Estimates, from a fitted model

# ML-estimated C44 [GPa]; ML-estimated highest phonon frequency [cm-1]; ML-estimated bulk modulus [GPa]; ML-estimated enthalpy of formation from the elements [eV/atom]; ML-estimated hardness [GPa]
Hg₂SiTe₄ = 21 362 31.3 -0.18 1.26
Nb₈O = 51 449 196 -0.45 4.81
KCsCl2 = 5.3 144 17.1 -2.28 0.148
Y₁.₉Pr₀.₁FeAl₄Si₂ = 57 402 96 -0.62 5.2
P6222 TaC2 = 190 858 313 -0.30 31.3
W₁.₉₆Cr₀.₀₄N₃ = 100 839 285 -0.25 18.8
Cd5Cu2 = 27 177 73 -0.02 2.26
GePt₃ = 67 213 229 -0.40 3.25
Fe₀.₀₄Ti₂Ni₂Sn₀.₉₆ = 75 312 153 -0.49 9.7
LaAl₀.₅₈Ni₄.₄₂ = 58 321 128 -0.35 5.8
VCdAsO6 = 45 878 127 -1.80 6.2
Sn₂Ca = 28 187 39.3 -0.51 1.68
Pm3̄m Zn₃Yb = 46 200 64 -0.33 2.89
TiCa₂ = 14 205 27.7 0.05 0.75
Bi₃Lu₅ = 30 154 67 -0.77 2.31
Fe₄ScCe = 46 302 109 -0.18 5.3
NdCo₀.₉₂Be₀.₀₈O₂.₉₉₂ = 100 690 176 -2.63 11.5
Mo₅P₃ = 120 472 242 -0.53 11.7
Fm-3m Cd2Si = 33 202 63 0.03 3.06
Zn₀.₇₄Fe₀.₁₇₈₂Ni₀.₀₀₁₈Mg₀.₀₈Co₁.₉₉O₄ = 100 685 215 -1.55 11.4
Zr₂Ho₂O₇ = 90 786 169 -3.84 12.6
P6̄m2 CoC = 110 817 268 0.15 14.4
Gd1.92La0.08O3 = 61 589 133 -3.78 7.8
AgPSe2 = 17 404 38.3 -0.14 1.15
Zn₀.₇₄Fe₀.₁₈Pb₀.₀₀₈Mg₀.₀₇₂Al₂O₄ = 140 809 212 -3.05 13.4
LaLiCs₂Cl₆ = 9 269 21.0 -2.51 0.81
PdB₁₂ = 190 1108 212 -0.11 33.0
Al0.91Sc0.09N = 110 812 193 -1.66 16.9
Nb₂NiGe₃ = 100 313 168 -0.48 6.8
EuTi₀.₉₈Nb₀.₀₂O₃ = 110 573 187 -3.46 10.3
Rb3B3As4 = 9 1092 20.4 -0.24 2.68
Fe₀.₈Mn₀.₂ = 130 295 140 0.01 3.22